Please note that all values here are machine-learned estimates of the indicated method's results, not actual calculations or measurements. Some random noise has been added.

With surrogate HSE06, the neutral binding energy (referenced to the two isolated neutral defects, positive if pairing is favoured) for the nearest-neighbour configuration of substitutional La on the Ge site and the Ga-on-Si substitution in SiGe, ordered as zinc blende (the real alloy is random) is about 1.0 eV.
For the Mn interstitial and Hf on the Ti sublattice on neighbouring sites in anatase TiO2, surrogate HSE06 gives the neutral-state binding energy as about 0.22 eV.
Result for Cd(0001) on B-ended AlB2(0001) (aluminium diboride structure) with F at 1.8 atoms per nm² trapped beneath the film (remark: this method has passed no lab check, and failed one on pairs that react), surrogate r2SCAN+rVV10 level, work of separation: about 1.06 J/m2.
What does surrogate r2SCAN give for the interfacial segregation energy of one N atom in place of a host Si atom located at the Si(110)/LaSn3 (relaxed from COD 5910073) boundary (remark: an idealized interface)? -3.47 eV.
The predicted impurity-modified work of separation for an overlayer of Cr(110) on sinoite-type Si2N2O(110) with Cl at an areal density of 5.9 nm^-2 at the buried interface (remark: not checked against measurements), using surrogate r2SCAN, is 0.09 J/m².
Method: surrogate r2SCAN; property: dopant segregation energy (positive if the dopant prefers the semiconductor interior to every interface site); structure: the Zn interstitial placed at the Ta-on-Si(001) interface (remark: an idealized interface); value: -2.39 eV.
Result for the Os(0001)/wurtzite-type BeO(11-20) interface after the addition of 12.3 atoms of O per square nanometre (remark: this method failed a lab check: a work of adhesion's change between two substrates), surrogate r2SCAN+rVV10 level, relaxed work of adhesion: 0.5 J/m².
Here the film-substrate work of separation (including relaxation, with the impurity remaining on the surface where it is more stable) for a film of In(101) on Al-ended V2AlC(0001) (211 MAX structure) with 3.1 atoms/nm² of B at the interface (remark: this method has passed no lab check, and failed one on pairs that react) is given by surrogate r2SCAN+rVV10 as 1.7 J/m².
Our surrogate HSE06 estimate of the pair binding energy (energy of the isolated neutral defects minus that of the neutral pair) for the 1NN complex of the Mo-on-Ga substitution with an extra Ni atom between lattice sites in zinc-blende GaSb is 0.62 eV.
